Surrogate-model predictions

a film of tetragonal YSi2(001) on ZnAl2Se4(100) was studied in ML-predicted r2SCAN+rVV10 (remark: this method failed a lab check: work of separation), where its interface separation energy equals 0.55 J m-2.

Within ML-predicted r2SCAN+rVV10, P6/mmm AlB2(10-12) on P6/mmm VB2(10-12) is found to have an interface separation energy of 4.64 J m-2.

a film of Bi2Al4O9(001) on SbI3(01-12) was studied in ML-predicted r2SCAN+rVV10, where its interface separation energy equals 0.61 J m-2.

a film of ErMg(110) on SrTa2O6(001) was studied in ML-predicted r2SCAN+rVV10 (remark: this method failed a lab check: work of separation), where its interface separation energy equals 1.97 J m-2.

a film of Cu(111) on SrZnO2(001) was studied in ML-predicted r2SCAN+rVV10 (remark: this method failed a lab check: work of separation), where its interface separation energy equals 1.44 J m-2.

the Al(001)/Ti2N(101) (anti-rutile structure) interface was studied in ML-predicted r2SCAN+rVV10 (remark: this method has passed no lab check, and failed one on pairs that react), where its work of interfacial separation per unit area equals 2.93 J m-2.

Within ML-predicted r2SCAN+rVV10, a film of Tl(0001) on ThRh3(111) is found to have an interface separation energy of 2.23 J m-2.

Within ML-predicted r2SCAN+rVV10, a film of HoTl(100) on Cu3Al(100) is found to have an interface separation energy of 2.71 J m-2.

a film of Fe3Al2Si4(010) on tetragonal MoO2(100) was studied in ML-predicted r2SCAN+rVV10, where its interface separation energy equals 2.19 J m-2.

Pm-3m Ni3Ge(110) on Im-3m Mo(110) was studied in ML-predicted r2SCAN+rVV10, where its interface separation energy equals 5.13 J m-2.

a film of TaAs(103) on Pt3Ge2(100) was studied in ML-predicted r2SCAN+rVV10, where its interface separation energy equals 2.44 J m-2.

a film of NaHoS2(10-14) on CuCl(110) was studied in ML-predicted r2SCAN+rVV10, where its interface separation energy equals 0.68 J m-2.

Within ML-predicted r2SCAN+rVV10, P213 PtAl(110) on Pm-3n Mo3Si(110) is found to have an interface separation energy of 4.77 J m-2.

Within ML-predicted r2SCAN+rVV10, Ag(111) on CaCO3(10−14) (calcite structure) (remark: this method failed a lab check: a work of adhesion's change between two substrates) is found to have a work of interfacial separation per unit area of 0.53 J m-2.

Within ML-predicted r2SCAN+rVV10, a film of trigonal SiO2(01-11) on NaH(100) is found to have an interface separation energy of 1.98 J m-2.

Within ML-predicted r2SCAN+rVV10, Fm-3m CaF2(111) on Pmn21 Ag3AsS4(010) is found to have an interface separation energy of 0.34 J m-2.

a film of V3B4(001) on CoSi2(110) was studied in ML-predicted r2SCAN+rVV10, where its interface separation energy equals 4.47 J m-2.

a film of V3Ge(110) on SiO2(110) [I-42d] was studied in ML-predicted r2SCAN+rVV10 (remark: this method failed a lab check: work of separation), where its interface separation energy equals 2.73 J m-2.

Within ML-predicted r2SCAN+rVV10, a film of Co2MnGe(111) on FeCo(110) is found to have an interface separation energy of 4.61 J m-2.

Within ML-predicted r2SCAN+rVV10, a film of HfSi2(001) on cubic La(110) is found to have an interface separation energy of 2.59 J m-2.

Within ML-predicted r2SCAN+rVV10, a film of Re(10-10) on perovskite CaSnO3(010) (remark: this method failed a lab check: work of separation) is found to have an interface separation energy of 2.4 J m-2.

a film of LaRu2(110) on NaMgF3(001) was studied in ML-predicted r2SCAN+rVV10 (remark: this method failed a lab check: work of separation), where its interface separation energy equals 0.9 J m-2.

a film of HoTl(100) on IrP3(100) was studied in ML-predicted r2SCAN+rVV10 (remark: this method failed a lab check: work of separation), where its interface separation energy equals 3.71 J m-2.

a film of HoN(100) on MgSb2O6(100) was studied in ML-predicted r2SCAN+rVV10, where its interface separation energy equals 1.44 J m-2.